Output of a DFT surrogate for possibly hypothetical materials (not simulated directly).

1. Sn₂OF₃ in Amm2: ML-r2SCAN+U and HSE06 static permittivity 17
2. Al5Sb3Se3 in Pmc21, (110) surface: ML-r2SCAN+rVV10 surface energy 0.6 J/m2
3. Au (gold), isolated Ru solute atom: ML-r2SCAN meta-GGA heat of solution from its element 1.4 eV
4. LiTiO(AsO₄) (lithium titanyl arsenate) in P2₁/c: ML-r2SCAN+rVV10, without spin-orbit coupling, over all directions mean electron mass 4 m_e
5. In₄CoSc₅ in P4/mmm: ML-r2SCAN meta-GGA predicted band gap 0.0 eV
6. HgGa₂Sr₂Te₅Se in P2₁2₁2₁: ML-r2SCAN+rVV10 mean lattice thermal conductivity with one isotope of each element at 300 K by the Boltzmann equation in r2SCAN 0.4 W/(m K)
7. amorphous HfO₂ with a crystalline W₃Rh overlayer: ML-r2SCAN meta-GGA (remark: a learned potential made the glass; this method failed a lab check) effective work function 4.2 eV
8. Au2Ga on O-terminated diamond(110): ML-r2SCAN meta-GGA interface energy 1.1 J/m²
9. YCoMnO5 in C2/c, (11-1) surface, from the bulk band edges: ML-r2SCAN+U ionization energy 6.2 eV
10. amorphous Si93Sc7 oxynitride with 36% N: an ML model of a learned potential density 2.7 g/cm³
11. Mg₂BN₂Br in R3̄m: ML-r2SCAN meta-GGA electronic permittivity 3.4
12. Ga2GeBi2Sb2Te11 in P1: ML-r2SCAN and r2SCAN+rVV10 electronic permittivity 16